Predictions of a model fitted to DFT for possibly hypothetical materials (not simulated directly):

We ran ML-r2SCAN+rVV10 on hexagonal CdSe(11-20) on top of rhombohedral KPrS2(10-14), lattice match 2 and found that its potential step due to the interface dipole is 1.27 eV.

We ran ML-r2SCAN+rVV10 on orthorhombic Mg2SiO4(010) on top of cubic CaSe(100) and found that its potential step due to the interface dipole is -0.12 eV.

When P-3m1 Sm2O2S(0001) on C2/m In2Ge2O7(110), fit 2 is calculated with ML-r2SCAN+rVV10, the potential step due to the interface dipole is -1.03 eV.

When trigonal Sc2C(01-11) on top of rhombohedral RbSmS2(10-14) is calculated with ML-r2SCAN+rVV10, the potential step due to the interface dipole is 0.88 eV.

When hexagonal BeO(11-20) on top of rhombohedral MgCN2(01-12) is calculated with ML-r2SCAN+rVV10, the potential step due to the interface dipole is 0.50 eV.

We ran ML-r2SCAN+rVV10 on fcc Ni(111) on top of PbFCl-type BaHBr(001) and found that its potential step due to the interface dipole is 1.11 eV.

We ran ML-r2SCAN+rVV10 on matlockite-type PbBrF(001) on top of tetragonal ZnSiAs2(110) and found that its potential step due to the interface dipole is -0.06 eV.

We ran ML-r2SCAN+rVV10 on hexagonal MnTe(11-20) on top of rhombohedral Ga2O3(0001) and found that its potential step due to the interface dipole is 0.20 eV.

We ran ML-r2SCAN+rVV10 on trigonal Ge2Sb2Te5(0001) on top of tetragonal CuAlS2(101) and found that its potential step due to the interface dipole is -0.67 eV.

When I-42m Zr3GeO8(001) on P63/mmc MoSe2(0001) is calculated with ML-r2SCAN+rVV10, the potential step due to the interface dipole is 0.13 eV.

When C2/m SrBi2O4(100) on Fm-3m CaSe(100) is calculated with ML-r2SCAN+rVV10, the potential step due to the interface dipole is -0.87 eV.

We ran ML-r2SCAN+rVV10 on tetragonal V3B2(110) on top of stannite Ag2ZnSnS4(110) and found that its potential step due to the interface dipole is -0.31 eV.